ML estimates for possibly hypothetical materials.

- Ti4Rh3Hg2B12 in P-3m1, (0001) surface: an ML model of the study of adsorption in HSE06 (starting from r²SCAN's structures) ΔE_O* (HSE06) 2.49 eV
- BrPd5 in P6/mmm, (11-20) surface: ML-RPBE hydrogen adsorption energy calculated with the RPBE functional -0.37 eV